Machine-learning estimates, not calculations

Nb$_{3}$Te(110) with a Zn(0001) overlayer by ML-estimated r2SCAN+rVV10 → work of separation W$_{sep}$ 3.67 J/m2
V$_{8}$N(100) with a TaN(11$\bar{2}$0) [P$\bar{6}$2m] overlayer by ML-estimated r2SCAN+rVV10 → work of separation W$_{sep}$ 5.43 J/m2
Ge(100) with a NdCd(100) overlayer by ML-estimated r2SCAN+rVV10 (remark: this method failed a lab check: work of separation) → work of separation W$_{sep}$ 3.24 J/m2
I4/mcm V5Si3(100) on R32 Ni3Se2(01-12) by ML-estimated r2SCAN+rVV10 → work of separation W$_{sep}$ 3.15 J/m2